A fitted model's guesses for possibly hypothetical materials (not simulated directly).

With ML-r2SCAN with HSE06 band edges, we obtain for C_Se in CuBe2BSe4 (space group I-42m) (remark: further charges may be stable) an acceptor level (−/0) above Ev of 0.41 eV.
Calculations on LiScAg2 (space group Fm-3m) with ML-DFT-r2SCAN yield a formation energy from the elements of -0.19 eV/atom.
Calculations on Cd6In (space group P4/mmm) with ML-DFT-r2SCAN yield a bulk elastic modulus of 45.7 GPa.
With ML-r2SCAN+rVV10 with HSE06 band edges, we obtain for Pt3Sn (111) bonded to BN (0001) (layered boron nitride type) a ΦBn of 3.77 eV.
With ML-r2SCAN+U, we obtain for Sr2NpVO6 (space group P21/c) an electron effective mass m* of 4.4 m_e.
With ML-DFT-HSE06, we obtain for the (013) surface of K2MgTiS4 (space group Fddd) (from the bulk band edges) an ionization energy of 5.90 eV.
Calculations on MgAl2Se4 (space group C2/m) with ML-DFT-r2SCAN yield an average LTC at room temperature excluding isotope scattering, from r2SCAN Boltzmann transport calculations of 5.7 W m⁻¹ K⁻¹.
With ML-DFT-r2SCAN, we obtain for the (11-23) surface of YMg3P3 (space group R-3) a surface energy σ of 0.72 J m⁻².